According to ML-HSE06 hybrid DFT, Ho15Sc10Zn3Se24 (I4/m) (remark: 4f levels left out) has a predicted bandgap of 0.00 eV.
At the ML-HSE06 hybrid DFT level, VZnMgLaN4 (P1, #1) shows a predicted bandgap of 2.84 eV.
According to ML-HSE06 hybrid DFT, VNa2RbS4 (I-42m, #121) has a predicted bandgap of 2.42 eV.
According to ML-HSE06 hybrid DFT, GaTi2N (R-3m, #166) has a predicted bandgap of 0.00 eV.
According to ML-evGW0, AgAsO3 (Cc, #9) has a predicted bandgap of 3.44 eV.
At the ML-DD-RSH-CAM with spin-orbit coupling level, CuZn2GaS4 (I-4) shows a predicted bandgap of 3.30 eV.
According to ML-HSE06 hybrid DFT, AuThF6 (C2/m) has a predicted bandgap of 3.34 eV.
At the ML-HSE06 hybrid DFT level, C10H6Br4Cl2GeN2 (P-4b2, #117) shows a predicted bandgap of 3.08 eV.
At the ML-HSE06 hybrid DFT level, Ag2GeTe3 (Cmc2_1, #36) shows a predicted bandgap of 0.68 eV.
At the ML-HSE06 hybrid DFT level, MgRb2Br2Cl2 (I4/mmm, #139) shows a predicted bandgap of 5.52 eV.
At the ML-HSE06 hybrid DFT level, Zr3SrPNO4 (Pc, #7) shows a predicted bandgap of 1.71 eV.
According to ML-HSE06 hybrid DFT, Tl3Cu3V2S8 (Ima2) has a predicted bandgap of 1.90 eV.
At the ML-HSE06 hybrid DFT level, Ag8TiO6 (R-3) shows a predicted bandgap of 1.43 eV.
According to ML-HSE06 hybrid DFT, Ti3NGe (Cmcm, #63) has a predicted bandgap of 0.00 eV.
At the ML-G0W0 with spin-orbit coupling level, GaH3 (C2, #5) shows a predicted bandgap of 6.30 eV.
At the ML-evGW0 level, Al2SiS (I-42d, #122) shows a predicted bandgap of 2.19 eV.